Estimates, from a fitted model

For each compound: ML-estimated in-plane lattice constant [Å]; ML-estimated formation enthalpy [eV atom⁻¹]; ML-estimated shear modulus [GPa]; ML-estimated coefficient of thermal conductivity [W/mK]; ML-estimated bulk modulus [gigapascals]
Zr5Ge2.5Fe0.5 (P63/mcm): 8.25 -0.8 73 6.2 123
Ga2Na5Se5 (I4mm): 9.61 -1.1 11 1.13 24.7
HfAu1.52Al0.48 (P-62m): 6.79 -0.59 50 9.3 161
Na2Gd2Sn3S10 (I4/mmm): 7.10 -1.2 22 1.04 51
Br4MnNi3 (P4122): 5.031 -0.68 13 3.51 29.3
NaO2P (I-42d): 7.71 -2.2 19 3.09 35.4
NbP12Ru4 (Im-3): 7.89 -0.58 110 8.1 185
Cu0.82Pd0.95Sn4.92Au3.31 (P63/mmc): 4.455 -0.24 26 34.8 87